Estimates for ideal, clean interfaces

Task: estimate the ML-estimated r2SCAN+rVV10 result for the YIr2(110)/tantalum monoboride (010) interface.
Answer: work of separation W_sep 5.34 J m⁻²

Q: What does ML-estimated r2SCAN+rVV10 give for the nickel ditelluride (0001)/tetragonal yttrium disilicide (101) interface?
A: The work of separation W_sep is 1.16 J m⁻².

Q: What does ML-estimated r2SCAN+rVV10 give for Pnma Na2S5(001) on Fd-3m La2Sn2O7(100)?
A: The work of separation W_sep is 1.05 J m⁻².

Q: What does ML-estimated r2SCAN+rVV10 give for the K2PtS2(001)/calcium pyroniobate (110) interface?
A: The work of separation W_sep is 0.61 J m⁻².

Q: What does ML-estimated r2SCAN+rVV10 give for the ruthenium(10-10)/iridium triarsenide (100) interface (remark: this method failed a lab check: work of separation)?
A: The work of separation W_sep is 3.31 J m⁻².

Task: estimate the ML-estimated r2SCAN+rVV10 result for P4/mbm Mo3B2(201) on P6/mmm VB2(10-12).
Answer: work of separation W_sep 5 J m⁻²

Task: estimate the ML-estimated r2SCAN+rVV10 result for the hafnium germanate (001)/lead bromide (100) interface.
Answer: work of separation W_sep 0.35 J m⁻²

Q: What does ML-estimated r2SCAN+rVV10 give for Fm-3m ThN(100) on Fm-3m Al(100)?
A: The work of separation W_sep is 1.96 J m⁻².

Task: estimate the ML-estimated r2SCAN+rVV10 result for R-3m Bi(01-12) on P21/c HfO2(11-1) (remark: this method failed a lab check: work of separation).
Answer: work of separation W_sep 0.44 J m⁻²

Q: What does ML-estimated r2SCAN+rVV10 give for the molybdenum(100)/manganese telluride (0001) interface (remark: this method failed a lab check: work of separation)?
A: The work of separation W_sep is 2.08 J m⁻².

Q: What does ML-estimated r2SCAN+rVV10 give for the actinium dihydride (111)/PdCoO2(0001) interface?
A: The work of separation W_sep is 4.77 J m⁻².

Task: estimate the ML-estimated r2SCAN+rVV10 result for the dinickel boride (101) (CuAl2 type)/AgMg(110) interface (remark: this method has passed no lab check, and failed one on pairs that react).
Answer: work of separation W_sep 2.96 J m⁻²

Q: What does ML-estimated r2SCAN+rVV10 give for the V-terminated vanadium diboride (0001) (aluminium diboride type)/cerium(111) interface (remark: this method has passed no lab check, and failed one on pairs that react)?
A: The work of separation W_sep is 3.35 J m⁻².

Task: estimate the ML-estimated r2SCAN+rVV10 result for the silver(100)/copper(110) interface.
Answer: work of separation W_sep 2.5 J m⁻²

Q: What does ML-estimated r2SCAN+rVV10 give for P6/mmm YCu5(10-10) on I4/mcm Zr2Ni(101)?
A: The work of separation W_sep is 3.15 J m⁻².

Q: What does ML-estimated r2SCAN+rVV10 give for I4/mcm Ta2B(211) on P4/mmm TiAlN2(001) [rock salt (100)]?
A: The work of separation W_sep is 2.89 J m⁻².

Task: estimate the ML-estimated r2SCAN+rVV10 result for the chromium monoboride (111)/tin(100) interface.
Answer: work of separation W_sep 1.9 J m⁻²

Task: estimate the ML-estimated r2SCAN+rVV10 result for the chromium(100)/NdGa2(0001) interface.
Answer: work of separation W_sep 2.85 J m⁻²

Q: What does ML-estimated r2SCAN+rVV10 give for Fm-3m Pt(100) on F-43m GaN(100) (remark: this method failed a lab check: work of separation)?
A: The work of separation W_sep is 4.38 J m⁻².

Task: estimate the ML-estimated r2SCAN+rVV10 result for Fm-3m RbI(110) on Fm-3m Cs2SnCl6(110).
Answer: work of separation W_sep 0.27 J m⁻²

Task: estimate the ML-estimated r2SCAN+rVV10 result for the antimony(0001)/chromium antimonide (0001) interface.
Answer: work of separation W_sep 1.8 J m⁻²

Task: estimate the ML-estimated r2SCAN+rVV10 result for the KAs(001)/Ca4Sb2O(001) interface.
Answer: work of separation W_sep 0.46 J m⁻²

Q: What does ML-estimated r2SCAN+rVV10 give for the TiRe(111)/SrPd2(111) interface?
A: The work of separation W_sep is 2.58 J m⁻².

Q: What does ML-estimated r2SCAN+rVV10 give for the ruthenium(10-10)/yttrium dodecaboride (100) interface?
A: The work of separation W_sep is 4.9 J m⁻².

Task: estimate the ML-estimated r2SCAN+rVV10 result for the ditantalum boride (211)/silver(110) interface.
Answer: work of separation W_sep 2.64 J m⁻²

Q: What does ML-estimated r2SCAN+rVV10 give for the strontium oxide (100)/magnesium scandium sulfide (110) interface?
A: The work of separation W_sep is 0.82 J m⁻².

Task: estimate the ML-estimated r2SCAN+rVV10 result for the titanium nitride (100)/cadmium diphosphide (100) interface (remark: this method failed a lab check: work of separation).
Answer: work of separation W_sep 0.72 J m⁻²

Task: estimate the ML-estimated r2SCAN+rVV10 result for the niobium monoboride (111)/lead(100) interface.
Answer: work of separation W_sep 1.86 J m⁻²

Task: estimate the ML-estimated r2SCAN+rVV10 result for the SrN2O6(100)/Bi2TeO6(010) interface.
Answer: work of separation W_sep 0.65 J m⁻²

Q: What does ML-estimated r2SCAN+rVV10 give for the magnesium silicon arsenide (100)/barium orthotitanate (010) interface?
A: The work of separation W_sep is 1.57 J m⁻².

Q: What does ML-estimated r2SCAN+rVV10 give for the NbIr(101)/platinum(100) interface?
A: The work of separation W_sep is 5.39 J m⁻².

Task: estimate the ML-estimated r2SCAN+rVV10 result for CuPd(110) on Nb2C(01−12) (anti-CdI2 structure) (remark: this method has passed no lab check, and failed one on pairs that react).
Answer: work of separation W_sep 3.82 J m⁻²